All results below come from a machine-learned surrogate that estimates what the named method would give; none is a calculation or measurement. Some random noise has been added.

The ML-HSE06 data give the pair binding energy (energy of the isolated neutral defects minus that of the neutral pair) for Bi on the O sublattice adjacent to a vacancy on the O sublattice in SnO2 (P42/mnm) as 1.7 eV.
Checked the ML-HSE06 neutral binding energy (referenced to the two isolated neutral defects, positive if pairing is favoured) for the 1NN complex of B substituting for Ga with Sc substituting for Ga in GaSb (F-43m) and got 0.5 eV.
What does ML-HSE06 give for the defect binding energy (pair and separate parts all uncharged, positive means bound) of the nearest-neighbour configuration of the C-on-P substitution and the S-on-P substitution in GaP (F-43m)? about 2.1 eV.
In the ML-HSE06 description of the product of interstitial N falling into a vacant Zn site in zinc-blende ZnS, the neutral-pair binding energy (positive when the pair is more stable than its separate neutral parts) is 2.1 eV.
The ML-HSE06 value of the neutral-pair binding energy (positive when the pair is more stable than its separate neutral parts) for Si substituting for Se paired with one O atom in an interstitial position at nearest-neighbour distance in zinc-blende ZnSe is 3.3 eV.
For reference, the ML-HSE06 pair stabilization energy (energy saved by combining two neutral defects into a neutral complex) for one vanadium atom in an interstitial position in the first coordination shell of a vacant N site in AlN is about 3.5 eV.
In the ML-HSE06 description of the nearest-neighbour pair of the Li_Hf substitutional defect and the Re-on-Hf substitution in Hf0.5Zr0.5O2 in hafnia's polar orthorhombic form, with Hf and Zr in alternate (001) planes, the binding energy (drop in energy from two distant neutral defects to one neutral pair) is 2.4 eV.
At the ML-HSE06 level, the association energy (energy released on pairing, with all species neutral) for Bi substituting for Se directly beside a single S interstitial in bulk 2H-WSe2 is -0.3 eV.
Checked the ML-HSE06 neutral-pair binding energy (positive when the pair is more stable than its separate neutral parts) for one Cl atom in place of a host O atom and Si at a site normally held by O in adjacent positions in the SrTiO3 lattice and got 1.23 eV.
In this work, the binding energy (cost of moving the two defects far apart, all species neutral) for CeO2 containing a single W atom replacing Ce and one Cr atom in place of a host Ce atom as nearest neighbours at the ML-HSE06 level is about 1.06 eV.
The predicted binding energy for the H interstitial next to the O vacancy in cuprite Cu2O (remark: all defects neutral), using ML-HSE06, is 1.05 eV.
ML-HSE06 puts the neutral-state binding energy for substitutional Mn on the Ti site directly beside one Pd atom in an interstitial position in SrTiO3 at 3.1 eV.
The ML-HSE06 functional places the binding energy (cost of moving the two defects far apart, all species neutral) for As substituting for Sb and a single H atom replacing Sb on neighbouring sites in GaSb (F-43m) at 0.1 eV.
System: one N atom in an interstitial position with the W_i defect as its nearest neighbour in GeO2 (P42/mnm); functional: ML-HSE06; neutral binding energy (referenced to the two isolated neutral defects, positive if pairing is favoured): 4.1 eV.
